Estimates for ideal, clean interfaces

According to ML-predicted r²SCAN+rVV10, the hcp Os(0001)/cubic ScPt3(111) interface has a separation work of 5.2 J/m2.